The numbers that follow are not calculations or measurements: all are machine-learned estimates of what the specified method would give. Some random noise has been added.

Density functional theory with surrogate r2SCAN puts the interface segregation energy for an interstitial N atom at the Ge(001) face beneath a layer of GdSi (FeB type) (remark: an idealized interface) at about -4.3 eV.
Turning to an extra S atom between lattice sites held at a vacancy decorated with four P on adjacent substitutional sites in silicon, the surrogate HSE06 sequential binding energy (energy with which the preformed neutral cluster holds one further neutral interstitial) amounts to 1.39 eV.
The surrogate HSE06 binding energy (neutral pair relative to its separate neutral parts, positive if bound) for the Ag_Zr substitutional defect next to a single Sc interstitial in zircon, ZrSiO4 is about 8.06 eV.
The table lists the surrogate r2SCAN+rVV10 relaxed film-substrate work of separation for Fe(110) on Pt-ended delafossite-type PtCoO2(0001) with Cl at a dose of 1.0e15 cm^-2 between them (remark: this method has passed no lab check, and failed one on pairs that react) as about 1.5 J/m2.
The table lists the surrogate r2SCAN+rVV10 film-substrate work of separation (including relaxation, with the impurity remaining on the surface where it is more stable) for a layer of CoAl(110) on a substrate of TiSi2(001) (C54 structure) with 3.8 atoms of C per square nanometre sandwiched between them (remark: this method has passed no lab check, and failed one on pairs that react) as 3.17 J/m2.
For a system consisting of the WB2 (relaxed from COD 1510852)/Si(111) heterointerface hosting one Be atom in place of a host Si atom (remark: an idealized interface), the surrogate r2SCAN segregation energy (dopant energy at the best interface site minus that inside the semiconductor) is about -2.2 eV.
In this work, the segregation energy (negative when the best interface site is more stable than a site inside the semiconductor) for the Ti interstitial at the plane of contact between LaOs2 and Si(111) (remark: an idealized interface) at the surrogate r2SCAN level is about -1.8 eV.
Surrogate HSE06 neutral-state binding energy for a single Ni interstitial paired with Nb at an interstitial site at nearest-neighbour distance in silicon: 1.1 eV.
Modelling substitutional P on the Si site at the boundary between Si(111) and a film of Pd5In3 (remark: an idealized interface) with surrogate r2SCAN, one finds that the segregation energy (best interface site versus semiconductor bulk, negative values favour pile-up) is -0.6 eV.
For the P-on-Si substitution at the interface of Si(110) with an overlayer of TaGe2 (remark: an idealized interface), the surrogate r2SCAN segregation energy (final minus initial energy as the dopant leaves the semiconductor interior for the best interface site) is -1.13 eV.
If surrogate HSE06 is used for a single Sc interstitial attached to a dopant-vacancy complex of composition BeV in Si (Fd-3m) (remark: all defects neutral), the resulting interstitial-to-cluster binding energy is 4.1 eV.
Based on surrogate HSE06, the binding energy (neutral pair relative to its separate neutral parts, positive if bound) for substitutional Mg on the Ga site adjacent to an extra Ti atom between lattice sites in In0.5Ga0.5As, with In and Ga in alternate (001) planes (the real alloy is mostly random) is estimated at 1.8 eV.
The value we adopt for the surrogate HSE06 neutral-pair binding energy of the H interstitial immediately neighbouring one S atom in an interstitial position in SiGe is about 1.0 eV.
What does surrogate r2SCAN give for the relaxed separation energy per unit area of Cd(0001)/ZrO2(111) (baddeleyite structure) with 12.8 atoms of C per square nanometre between film and substrate (remark: not checked against measurements)? about 0.2 J/m².
Evaluating the energy of segregation (dopant at the optimal interface site minus dopant in the semiconductor) for an interstitial B atom where Mg (hcp) meets Si(001) (remark: an idealized interface) with surrogate r2SCAN gives -2.5 eV.
Surrogate r2SCAN+rVV10 predicts the relaxed interfacial work of separation for Nb(110)/Pb-ended PbTiO3(100) (tetragonal perovskite structure) with 1.1e15 Zr atoms per square centimetre between film and substrate (remark: this method failed a lab check: a work of adhesion's change between two substrates) to be about 3.0 J/m2.
We report the surrogate r2SCAN segregation energy (best interface site versus semiconductor bulk, negative values favour pile-up) for As on the Ge sublattice sitting between the MoSi2 film and the Ge(111) surface (remark: an idealized interface) as about -0.8 eV.
The separation energy per unit area (after relaxation, impurity kept on the side that minimizes the energy) for the Ag(111)-on-Ta-ended ε-TaN-type TaN(0001) interface carrying 5.4 atoms of Mg per square nanometre (remark: this method has passed no lab check, and failed one on pairs that react), according to surrogate r2SCAN+rVV10, is about 2.5 J/m².
